Surrogate-model predictions

crystal & space group & case & method & binding energy of the pair in charge state +2 [eV] \\
\hline
monoclinic HfO2 & P21/c & interstitial Li next to interstitial Li & ML-HSE06 & -0.1 \\